Estimates from a network trained on simulations for real and hypothetical materials

Q: What does ML-PBEsol+U give for V2WO6 in P4_2/mnm?
A: The high-frequency dielectric constant is 8.1.